Read every value below as a machine-learned estimate of what the stated method would give, not as a calculation or measurement. Some random noise has been added.

When an interstitial Li atom as a nearest neighbour of Li occupying one Ge site in SiGe (F-43m) is treated with ML-predicted HSE06, the binding energy (cost of moving the two defects far apart, all species neutral) is about 1.80 eV.
Question: For the nearest-neighbour configuration of Na at a site normally held by Ge and the Sc-on-Si substitution in SiGe (F-43m) (remark: all defects neutral), what is the pairwise binding energy in ML-predicted HSE06? Answer: 2.7 eV.
ML-predicted HSE06 predicts the pair stabilization energy (energy saved by combining two neutral defects into a neutral complex) for the first-neighbour pair formed by interstitial O and the Ba-on-Hf substitution in monoclinic HfO2 to be 1.1 eV.
ML-predicted r2SCAN predicts the relaxed work of separation (impurity left on the energetically preferred surface) for the CuAu(101)/Ta2Si(112) (CuAl2 structure) interface after the addition of B at a coverage of 0.82 ML (remark: not checked against measurements) to be 2.04 J/m2.
The ML-predicted r2SCAN+rVV10 data give the interfacial work of separation (both surfaces relaxed, impurity retained by the one that binds it more strongly) for the Ca(111)-on-TaN-ended ε-Fe2N-type Ta2N(-12-11) interface carrying 12.7 atoms of S per square nanometre (remark: this method has passed no lab check, and failed one on pairs that react) as 1.6 J/m².
With the ML-predicted HSE06 functional, the binding energy (drop in energy from two distant neutral defects to one neutral pair) for a complex of a substitutional Hf atom and Pd on a host lattice site at nearest-neighbour separation in germanium works out to 1.36 eV.
The value we adopt for the ML-predicted r2SCAN segregation energy per atom (most stable interface position minus a position inside the semiconductor) of a substitutional P atom at the C49-TiSi2 (C49)/Ge(001) interface (remark: an idealized interface) is -2.2 eV.
The ML-predicted r2SCAN number for the relaxed adhesion energy (work per area to split the interface, minimized over which surface keeps the impurity) of Sn(100) on ZnAl2O4(001) (spinel structure) with a sheet density of 1.2e15 N atoms per cm² between them (remark: not checked against measurements) is 0.1 J/m2.
Density functional theory with ML-predicted HSE06 puts the neutral-interstitial binding energy for a complex of one vacancy and three In on adjoining lattice sites in Si with the Ru interstitial attached at about 2.0 eV.
For silicon with the Au_Si substitutional defect sitting right next to an interstitial Pd atom, the binding energy (energy released when two neutral defects form a neutral pair) expected from ML-predicted HSE06 is about 0.53 eV.
Next is Hf substituting for W as a nearest neighbour of the Se_S substitutional defect in monolayer WS2 (remark: all defects neutral), where ML-predicted HSE06 puts the pairwise binding energy at 0.46 eV.
The entry for the Zr_Ga substitutional defect in the first coordination shell of Hf at an interstitial site in wurtzite GaN records the ML-predicted HSE06 pair dissociation energy (energy needed to split the neutral pair into isolated neutral defects) as 0.0 eV.
In this work, the segregation energy (energy change on moving the dopant from inside the semiconductor to its most stable interface site) for the Au interstitial in the interfacial region of ZrGe/SiGe(001) (remark: an idealized interface) at the ML-predicted r2SCAN level is about -3.1 eV.
Applied to a film of Mo(110) on LaScO3(001) (orthorhombic perovskite structure) with 10.7 atoms/nm² of C at the interface (remark: this method failed a lab check: a work of adhesion's change between two substrates), ML-predicted r2SCAN+rVV10 gives the relaxed film-substrate work of separation as 1.15 J/m2.
Q: What is the ML-predicted r2SCAN impurity-modified work of separation for TiN(001) on C-ended ζ-Fe2N-type W2C(110) with an amount of N equivalent to 0.39 ML where the two meet (remark: not checked against measurements)? A: 1.5 J/m2.
Our ML-predicted HSE06 estimate of the incremental binding energy (separate cluster and interstitial minus the combined complex, all neutral) for the complex formed when interstitial Hf joins a vacancy decorated with four As on adjacent substitutional sites in germanium is 2.1 eV.
The ML-predicted r2SCAN result for the best-site segregation energy of the Y5Ge3/Si(001) interface with W at an interstitial site (remark: an idealized interface) is about -2.19 eV.
Estimated neutral-pair binding energy (positive when the pair is more stable than its separate neutral parts) for the 1NN complex of F occupying one O site with an extra F atom between lattice sites in rock-salt MgO (ML-predicted HSE06): 6.2 eV.
